Estimated by a model fitted to DFT

{"formula": "cubic LaMg(100) on a MoSi2-type OsAl2(101) substrate", "xc": "ML-r2SCAN+rVV10", "remark": "this method failed a lab check: work of separation", "interface separation energy [J m-2]": 2.93}
{"formula": "cubic TiW(111) [bcc (111)] on a cubic LuMg(111) substrate", "xc": "ML-r2SCAN+rVV10", "interface separation energy [J m-2]": 3.48}
{"formula": "tetragonal Hf2Si(211) on a tetragonal VNi3(101) substrate", "xc": "ML-r2SCAN+rVV10", "interface separation energy [J m-2]": 4.88}
{"formula": "interface between Ce(001) and TaC(001) (rock salt type)", "xc": "ML-r2SCAN+rVV10", "remark": "this method has passed no lab check, and failed one on pairs that react", "work of interfacial separation per unit area [J m-2]": 2.43}
{"formula": "P213 RhSi(100) on I4/mcm CuAl2(211)", "xc": "ML-r2SCAN+rVV10", "interface separation energy [J m-2]": 2.72}
{"formula": "calcium ferrite-type SrIn2O4(001) on a tetragonal AuI(001) substrate", "xc": "ML-r2SCAN+rVV10", "interface separation energy [J m-2]": 0.4}
{"formula": "body-centered cubic Ra(110) on a cubic LuMg(111) substrate", "xc": "ML-r2SCAN+rVV10", "interface separation energy [J m-2]": 1.01}
{"formula": "L12 Ni3Si(110) on a zircon-type CaCrO4(101) substrate", "xc": "ML-r2SCAN+rVV10", "remark": "this method failed a lab check: work of separation", "interface separation energy [J m-2]": 1.6}
{"formula": "cubic Fe(110) on a pyrochlore Bi2Ir2O7(111) substrate", "xc": "ML-r2SCAN+rVV10", "interface separation energy [J m-2]": 3.09}
{"formula": "tetragonal Fe2B(101) on a tetragonal ZrAl3(001) substrate", "xc": "ML-r2SCAN+rVV10", "interface separation energy [J m-2]": 3.43}
{"formula": "Pm-3m TiRu(100) on R-3m Bi(0001)", "xc": "ML-r2SCAN+rVV10", "interface separation energy [J m-2]": 2.36}
{"formula": "cubic Sr3SnO(110) on a cubic BeS(110) substrate", "xc": "ML-r2SCAN+rVV10", "remark": "this method failed a lab check: work of separation", "interface separation energy [J m-2]": 0.52}
{"formula": "rhombohedral KLaO2(10-14) on a NaCl-type NaI(100) substrate", "xc": "ML-r2SCAN+rVV10", "interface separation energy [J m-2]": 0.4}
{"formula": "chalcopyrite MgGeAs2(100) on a cubic GaSb(110) substrate", "xc": "ML-r2SCAN+rVV10", "interface separation energy [J m-2]": 0.7}
{"formula": "Pm-3m CsPbCl3(100) on Fd-3m Si(100)", "xc": "ML-r2SCAN+rVV10", "interface separation energy [J m-2]": 0.47}
{"formula": "tetragonal CoPt(001) on a tetragonal Sr3Ti2O7(001) substrate", "xc": "ML-r2SCAN+rVV10", "remark": "this method failed a lab check: work of separation", "interface separation energy [J m-2]": 0.73}
{"formula": "body-centered cubic Mo(110) on a Mn5Si3-type Ti5Si3(0001) substrate", "xc": "ML-r2SCAN+rVV10", "interface separation energy [J m-2]": 4.32}
{"formula": "cubic NiAl(110) on a hexagonal Hf2S(10-10) substrate", "xc": "ML-r2SCAN+rVV10", "interface separation energy [J m-2]": 2.48}
{"formula": "Pnma Sb2Se3(101) on Pm-3m SrTiO3(110)", "xc": "ML-r2SCAN+rVV10", "interface separation energy [J m-2]": 0.51}
{"formula": "orthorhombic Zr3AlN(001) on a cubic CsF(100) substrate", "xc": "ML-r2SCAN+rVV10", "remark": "this method failed a lab check: work of separation", "interface separation energy [J m-2]": 0.72}
{"formula": "tetragonal FePt(001) on a rhombohedral NaErS2(10-14) substrate", "xc": "ML-r2SCAN+rVV10", "remark": "this method failed a lab check: work of separation", "interface separation energy [J m-2]": 2.18}
{"formula": "tetragonal MoO2(101) on a columbite-type MgNb2O6(100) substrate", "xc": "ML-r2SCAN+rVV10", "remark": "this method failed a lab check: work of separation", "interface separation energy [J m-2]": 1.5}
{"formula": "Fm-3m Co2MnSn(100) on Fm-3m TaN(100)", "xc": "ML-r2SCAN+rVV10", "interface separation energy [J m-2]": 4.09}
{"formula": "cubic LaPb3(110) on a tetragonal CuInS2(110) substrate", "xc": "ML-r2SCAN+rVV10", "remark": "this method failed a lab check: work of separation", "interface separation energy [J m-2]": 1.21}